Predictions of a model fitted to DFT for known or invented materials.

melt-quenched amorphous Zr0.43Hf0.31La0.26O1.87 by ML-r2SCAN (remark: a learned potential made the glass) → low-frequency dielectric constant 22.8
Ge/Si0.9375Ge0.0625 on Si0.25Ge0.75(001) by ML-HSE06 + SOC (remark: this method failed a lab check) → valence band offset Ev(Ge) − Ev(Si0.9375Ge0.0625) 0.62 eV
Ir1 O6 Sc1 Y1 (space group P-31c), iridium vacancy defect, in the growth that favours it most by ML-r²SCAN with HSE06 band edges (remark: further charges may be stable) → ΔHf (EF = E_VBM + Eg/2) 6.42 eV
La2 Ni1 S6 Sn1 (space group Pmn2_1), (010) surface, from the bulk band edges by ML-HSE06 → ionisation energy 6.39 eV
Mg1 Pt2 Sc1 (space group Cmmm) by ML-r2SCAN → estimated band-gap energy 0.00 eV
amorphous Si64Y36 oxynitride with 29% N by ML-HSE06 (remark: a learned potential made the glass) → estimated band gap including tail states 4.57 eV
Sr2IrSi3 (space group Fmmm) by ML-r2SCAN → enthalpy of formation -0.65 eV atom⁻¹
nickel, dilute limit of Ca doping by ML-r2SCAN → enthalpy of solution from the pure element 1.81 eV
TaN-terminated TaN(10−11) (tungsten carbide type)–Mo(110) interface by ML-r²SCAN+rVV10 (remark: this method failed a lab check) → work of separation W_sep 4.21 J m⁻²
Cu8 O21 Ta4 Zn1 Zr1 (space group P-1), (01-1) surface by ML-r²SCAN+U → ionisation energy 6.34 eV
ordered Na0.75Li0.25Mg1.25Cd3.75Ni2O8 (space group Immm) by ML-r²SCAN+U → orientation-averaged linear expansion coefficient α(300 K) 11.5 ×10⁻⁶ K⁻¹
RbAgZrS3 (space group P21/m), S on Ag's site by ML-HSE06 (remark: further charges may be stable) → transition level ε(0/-) measured from the VBM 0.72 eV
Ca1 Cu4 La1 (space group P6/mmm), (10-10) surface by ML-r2SCAN → γ_surf 1.15 J m⁻²
K4 La2 S5 (space group Pnma) by ML-r²SCAN+rVV10 → hole mass 3.3 m_e
In1 La1 Mn2 (space group Fm-3m) by ML-r2SCAN (remark: without LO-TO splitting) → ω_max(Γ) 172 cm-1
Ba2 Mg1 S3 (space group R-3m), Vac_Mg migration, ion charge: 2, path: the easiest by ML-r²SCAN on a learned potential's paths → activation barrier for hopping 1.74 eV
In2 P2 Sr1 (space group R-3m) by ML-r²SCAN+rVV10 → hole mass 0.188 m_e
At2 Fr3 Se6 Te2 Tl3 (space group Cc) by ML-r²SCANh → enthalpy of formation -0.67 eV atom⁻¹
Mn1 O9 V3 (space group C2/c) by ML-GW (G0W0@r²SCAN) → estimated band-gap energy 2.16 eV
Sb2 Se4 Zn1 (space group R-3m) by ML-r2SCAN → estimated band-gap energy 0.32 eV
HgF2(111) on top of MoP(0001) by ML-r²SCAN+rVV10 (remark: this method failed a lab check) → work of separation W_sep 3.34 J m⁻²
monolayer SnS2 on Y(0001) by ML-r²SCAN+rVV10 → energy per unit area to separate the interface into unrelaxed slabs 8.66 J m⁻²
NiZr(BO3)2 (space group R-3), (31-42) surface, from the bulk band edges by ML-HSE06 → ionisation energy 8.52 eV
Ti5Ge3/Ge(110) metal-semiconductor junction by ML-r²SCAN with HSE06 band edges (remark: this method failed a lab check) → n-SBH 0.52 eV